# Estimates from a network trained on simulations for known or invented materials (not first-principles results)

crystal & symmetry & method & predicted electronic band gap [eV] \\
\hline
LiLu4Fe2CuO10 & P-6m2 & ML-r2SCAN+U & 1.4 \\